Machine-learning estimates, not calculations

Crystal; Symmetry; Case; Method; Remark; Result
CuAu-type In0.5Ga0.5As; -; defect pair of the nickel interstitial and a calcium-for-indium substitution (Ni_i–Ca_In), ordered alloy phase; ML-estimated HSE06; shallow levels aren't counted; (+/0) charge transition level above the VBM 0.34 eV
monoclinic hafnia; -; defect pair of a phosphorus-for-oxygen substitution and a phosphorus-for-hafnium substitution (P_O–P_Hf); ML-HSE06; shallow levels aren't counted; (6+/4+) charge transition level above the VBM 1.51 eV
ordered Hf0.5Zr0.5O2; Pc; defect pair of the beryllium interstitial and a silicon-for-zirconium substitution (Be_i–Si_Zr), ordered alloy phase; ML-estimated HSE06; shallow levels aren't counted; (2+/0) charge transition level above the VBM 4.2 eV
monoclinic ZrO2; P21/c; Ti on Zr's site next to W on Zr's site; ML-predicted HSE06; shallow levels aren't counted; (3+/2+) charge transition level above the VBM 0.1 eV